Surrogate-model predictions for real and hypothetical materials (not calculations):

an ML model of a dielectric-dependent hybrid + spin-orbit coupling predicts that β-In0.25Ga1.75O3/β-AlIn0.5Ga0.5O3 on β-AlIn0.25Ga0.75O3(−201) (remark: this method failed a lab check) has an E_c(β-AlIn₀.₅Ga₀.₅O₃) - E_c(β-In₀.₂₅Ga₁.₇₅O₃) of 0.33 eV.

an ML model of a dielectric-dependent hybrid + spin-orbit coupling gives the β-Al₀.₅In₀.₂₅Ga₁.₂₅O₃–β-In₀.₅Ga₁.₅O₃ heterointerface, (001) orientation, at the in-plane lattice constant of β-Ga₂O₃ (remark: this method failed a lab check) an E_c(β-In₀.₅Ga₁.₅O₃) - E_c(β-Al₀.₅In₀.₂₅Ga₁.₂₅O₃) of -0.53 eV.

an ML model of a dielectric-dependent hybrid + spin-orbit coupling gives the β-Al₀.₂₅In₀.₅Ga₁.₂₅O₃–β-Al₁.₂₅Ga₀.₇₅O₃ heterointerface, (2̄01) orientation, at the in-plane lattice constant of β-Ga₂O₃ (remark: this method failed a lab check) an E_c(β-Al₁.₂₅Ga₀.₇₅O₃) - E_c(β-Al₀.₂₅In₀.₅Ga₁.₂₅O₃) of 1.08 eV.

an ML model of a dielectric-dependent hybrid + spin-orbit coupling gives β-Al0.25In0.25Ga1.5O3/β-AlGaO3 on β-Al0.25In0.5Ga1.25O3(001) (remark: this method failed a lab check) an E_c(β-AlGaO₃) - E_c(β-Al₀.₂₅In₀.₂₅Ga₁.₅O₃) of 0.76 eV.

an ML model of a dielectric-dependent hybrid + spin-orbit coupling predicts that the β-Al₀.₅In₀.₂₅Ga₁.₂₅O₃–β-Sc₁.₅In₀.₂₅Lu₀.₂₅O₃ heterointerface, (001) orientation, at the in-plane lattice constant of β-Al₀.₇₅Ga₁.₂₅O₃ (remark: this method failed a lab check) has an E_c(β-Sc₁.₅In₀.₂₅Lu₀.₂₅O₃) - E_c(β-Al₀.₅In₀.₂₅Ga₁.₂₅O₃) of 1.28 eV.

an ML model of a dielectric-dependent hybrid + spin-orbit coupling predicts that NaSbO3/La0.5Bi0.5Al0.25In0.75O3 on SrTiO3(001) (remark: this method failed a lab check) has an E_c(La₀.₅Bi₀.₅Al₀.₂₅In₀.₇₅O₃) - E_c(NaSbO₃) of 2.14 eV.

an ML model of a dielectric-dependent hybrid + spin-orbit coupling gives AlLuO3/Sr0.5Pb0.5HfO3 on YLuO3(001) (remark: this method failed a lab check) an E_c(Sr₀.₅Pb₀.₅HfO₃) - E_c(AlLuO₃) of -1.64 eV.

an ML model of a dielectric-dependent hybrid + spin-orbit coupling gives the YScO₃–LaAl₀.₅Ga₀.₅O₃ heterointerface, (001) orientation, at the in-plane lattice constant of PrScO₃ (remark: this method failed a lab check) an E_c(LaAl₀.₅Ga₀.₅O₃) - E_c(YScO₃) of -1.01 eV.

an ML model of a dielectric-dependent hybrid + spin-orbit coupling predicts that the KTaO₃–LaGa₀.₅Sc₀.₅O₃ heterointerface, (001) orientation, at the in-plane lattice constant of PbSnO₃ (remark: this method failed a lab check) has an E_c(LaGa₀.₅Sc₀.₅O₃) - E_c(KTaO₃) of 2.72 eV.

an ML model of a dielectric-dependent hybrid + spin-orbit coupling gives the NaTaO₃–SrSnO₃ heterointerface, (001) orientation, at the in-plane lattice constant of La₀.₅Y₀.₅ScO₃ (remark: this method failed a lab check) an E_c(SrSnO₃) - E_c(NaTaO₃) of -0.13 eV.

an ML model of a dielectric-dependent hybrid + spin-orbit coupling gives the β-Al₀.₇₅In₀.₂₅GaO₃–β-Al₀.₅Ga₁.₅O₃ heterointerface, (010) orientation, at the in-plane lattice constant of β-Al₀.₂₅In₀.₅Ga₁.₂₅O₃ (remark: this method failed a lab check) an E_c(β-Al₀.₅Ga₁.₅O₃) - E_c(β-Al₀.₇₅In₀.₂₅GaO₃) of -0.09 eV.

an ML model of a dielectric-dependent hybrid + spin-orbit coupling gives YInO3/AgTaO3 on PrScO3(001) (remark: this method failed a lab check) an E_c(AgTaO₃) - E_c(YInO₃) of -1.11 eV.

an ML model of a dielectric-dependent hybrid + spin-orbit coupling gives the KTa₀.₅Nb₀.₅O₃–PbHfO₃ heterointerface, (001) orientation, at the in-plane lattice constant of KNbO₃ (remark: this method failed a lab check) an E_c(PbHfO₃) - E_c(KTa₀.₅Nb₀.₅O₃) of 0.55 eV.

an ML model of a dielectric-dependent hybrid + spin-orbit coupling gives the PbTiO₃–K₀.₅Na₀.₅Ta₀.₂₅Nb₀.₇₅O₃ heterointerface, (001) orientation, at the in-plane lattice constant of KTaO₃ (remark: this method failed a lab check) an E_c(K₀.₅Na₀.₅Ta₀.₂₅Nb₀.₇₅O₃) - E_c(PbTiO₃) of -0.29 eV.

an ML model of a dielectric-dependent hybrid + spin-orbit coupling gives the β-Al₀.₇₅Ga₁.₂₅O₃–β-Al₀.₅In₀.₂₅Ga₁.₂₅O₃ heterointerface, (001) orientation, at the in-plane lattice constant of β-Al₁.₅In₀.₅O₃ (remark: this method failed a lab check) an E_c(β-Al₀.₅In₀.₂₅Ga₁.₂₅O₃) - E_c(β-Al₀.₇₅Ga₁.₂₅O₃) of -0.45 eV.

an ML model of a dielectric-dependent hybrid + spin-orbit coupling gives the LaScO₃–BiAl₀.₂₅Sc₀.₇₅O₃ heterointerface, (001) orientation, at the in-plane lattice constant of SrTiO₃ (remark: this method failed a lab check) an E_c(BiAl₀.₂₅Sc₀.₇₅O₃) - E_c(LaScO₃) of -1.92 eV.